{"formula": "amorphous In68Hf32 oxide", "xc": "ML-r²SCAN+rVV10", "remark": "a learned potential made the glass", "Young's modulus [GPa]": 117}
{"formula": "ZnS(001)–PdSn interface", "xc": "ML-r2SCAN", "γ_int [J/m^2]": 1.12}